Machine-learning estimates, not calculations

1. Ir (111) on TaN-terminated tungsten carbide-type TaN (101̄1): ML-estimated r²SCAN+rVV10 (remark: this method has passed no lab check, and failed one on pairs that react) work of separation (WoS) 3.8 J/m2